PdSi2Zr6 (No. 189) | ML-DFT (r2SCAN) | localised surface plasmon Q factor (−ε1/ε2) for 633 nm light: 0.11
Al3AuSc (No. 107) | ML-DFT (r2SCAN) | localised surface plasmon Q factor (−ε1/ε2) for 633 nm light: 0.04
B22BiCo3Nb10 (No. 107) | ML-DFT (r2SCAN) | localised surface plasmon Q factor (−ε1/ε2) for 633 nm light: 0.11
Ag9InSr2 (No. 187) | ML-DFT (r2SCAN) | localised surface plasmon Q factor (−ε1/ε2) for 633 nm light: 2.07
Au4Ca2GeSn3 (No. 115) | ML-DFT (r2SCAN) | localised surface plasmon Q factor (−ε1/ε2) for 633 nm light: 0.41
Al2Mg3Sr (No. 12) | ML-DFT (r2SCAN) | localised surface plasmon Q factor (−ε1/ε2) for 633 nm light: 0.33
As2Bi2Pd7Sn (No. 139) | ML-DFT (r2SCAN) | localised surface plasmon Q factor (−ε1/ε2) for 633 nm light: 0.56
Cu6FeZn6 (No. 71) | ML-DFT (r2SCAN) | localised surface plasmon Q factor (−ε1/ε2) for 633 nm light: 0.83
Rh2Sc (No. 227) | ML-DFT (r2SCAN) | localised surface plasmon Q factor (−ε1/ε2) for 633 nm light: 0.41
Ta4GaC2S (P-6m2) | ML-DFT (r2SCAN) | localised surface plasmon Q factor (−ε1/ε2) for 633 nm light: 0.25
Ni2PtZn4 (No. 65) | ML-DFT (r2SCAN) | localised surface plasmon Q factor (−ε1/ε2) for 633 nm light: 0.50
SrMg9In4Pd2Pt (P4mm) | ML-DFT (r2SCAN) | localised surface plasmon Q factor (−ε1/ε2) for 633 nm light: 0.86